YSnPd displays an ML-estimated incompressibility of 105 GPa.